Estimates for ideal, clean interfaces

Crystal, Method, Remark, Work of separation [J/m²]
tetragonal Ni₂B (101) on tetragonal K₂PdCl₄ (111), estimated r2SCAN+rVV10, this method failed a lab check: work of separation, 1.2
trigonal La₂O₃ (0001) on hexagonal K₃P (101̄0), estimated r2SCAN+rVV10, -, 0.3
P-3m1 Ge2Sb2Te5(0001) on R-3m NaRhO2(10-14), estimated r2SCAN+rVV10, -, 0.66
Al(111) on PtSi(210) (MnP structure), estimated r2SCAN+rVV10, "this method has passed no lab check, and failed one on pairs that react", 2.33
hexagonal Re (101̄0) on hexagonal Pd₂Si (101̄0), estimated r2SCAN+rVV10, -, 4.24
fcc Cu (100) on PbFCl-type CaHBr (001), estimated r2SCAN+rVV10, this method failed a lab check: work of separation, 0.34
Pt3Sn(111) on MgO(001) (rock salt structure), estimated r2SCAN+rVV10, this method failed a lab check: a work of adhesion's change between two substrates, 0.83
rhombohedral NiS (112̄0) on trigonal MgCl₂ (0001), estimated r2SCAN+rVV10, this method failed a lab check: work of separation, 0.21
cubic AuZn (100) on tetragonal YB₄ (001), estimated r2SCAN+rVV10, -, 2.96
L12 NbIr₃ (100) on orthorhombic Nb₂B₃ (111), estimated r2SCAN+rVV10, -, 4.6
IrO₂ (100)/K (110) interface, estimated r2SCAN+rVV10, "this method has passed no lab check, and failed one on pairs that react", 2.23
Fm-3m Ar(100) on Pm-3m BaZrO3(100), estimated r2SCAN+rVV10, -, 0.17
Ta₂O₅ (110)/Tl (0001) interface, estimated r2SCAN+rVV10, this method failed a lab check: a work of adhesion's change between two substrates, 0.67
Zr-ended SrZrO₃ (101)/Nb (110) interface, estimated r2SCAN+rVV10, this method failed a lab check: a work of adhesion's change between two substrates, 1.79
brookite-structured TiO₂ (110)/Ni (001) interface, estimated r2SCAN+rVV10, this method failed a lab check: a work of adhesion's change between two substrates, 1.58
orthorhombic Pt₃Ge₂ (001) on bcc V (111), estimated r2SCAN+rVV10, -, 4.11
hexagonal Hf (101̄1) on perovskite Ti₃AlN (100), estimated r2SCAN+rVV10, -, 3.63
Fm-3m Pd(110) on Cmc21 Ge2ON2(100), estimated r2SCAN+rVV10, this method failed a lab check: work of separation, 2.46
cubic LaN (100) on cubic ZrO₂ (110), estimated r2SCAN+rVV10, -, 1.27
rhombohedral HgIn (112̄0) on cubic InSb (100), estimated r2SCAN+rVV10, this method failed a lab check: work of separation, 0.93
Fm-3m PtSn2(110) on P42/mnm RuO2(100), estimated r2SCAN+rVV10, -, 1.23
ε-Cu₁₅Si₄ (110) on cubic AlP (110), estimated r2SCAN+rVV10, this method failed a lab check: work of separation, 1.77
tetragonal MoO₂ (100) on triclinic CaGe₂O₅ (100), estimated r2SCAN+rVV10, this method failed a lab check: work of separation, 1.24
tetragonal TaO₂ (100) on rhombohedral Zr₃O (101̄1), estimated r2SCAN+rVV10, -, 2.31
I4/mcm Ir3Si(001) on Pnma Sr3SiO(010), estimated r2SCAN+rVV10, this method failed a lab check: work of separation, 2.16
1T-PdTe₂ (0001) on trigonal BaMg₂Bi₂ (0001), estimated r2SCAN+rVV10, this method failed a lab check: work of separation, 0.7
Pnma SrNbO3(010) on Im-3m W(110), estimated r2SCAN+rVV10, -, 2.91
orthorhombic RuB₂ (110) on α-Ta (100), estimated r2SCAN+rVV10, -, 4.94
cubic BeSe (110) on monoclinic InTaO₄ (110), estimated r2SCAN+rVV10, -, 1.65
Pmn21 Ag3AsS4(010) on Fm-3m RaF2(111), estimated r2SCAN+rVV10, -, 1.17
IrSi (011)/Al₃Sc (111) interface, estimated r2SCAN+rVV10, "this method has passed no lab check, and failed one on pairs that react", 3.06
Cmce Ga(001) on P63/mmc Cd(10-11), estimated r2SCAN+rVV10, -, 1.21